# Surrogate-model predictions (not calculations)

ML-DFT (r2SCAN) run on CaSn2O4 (Imma), at 300 K finished: lattice thermal conductivity κ_pure of isotopically pure material = 4.8 W/(m K)